Values estimated by a neural network for known or invented materials.

formula; space group; system; theory; remark; result
amorphous Se62Si26Te12; -; -; ML-r2SCAN+rVV10; a learned potential made the glass; mass density ρm 3.6 g/cm³
interface of InAs with InxAl1−xSb (x = 0.375) on a (001) In0.25Al0.75Sb substrate; -; -; ML-HSE06 + spin-orbit coupling; this method failed a lab check; conduction-band edge of In0.375Al0.625Sb above that of InAs 1.5 eV
rhombohedral TaHTeSe; R3m; -; ML-r2SCAN+rVV10, without spin-orbit coupling, over all directions; -; electron effective mass 0.5 m0
monoclinic TaON; P21/c; substitutional Ni impurity at the Ta site, in the growth limit that most favours this defect; ML-r2SCAN with HSE06 band edges; further charges may be stable; midgap formation energy 5.6 eV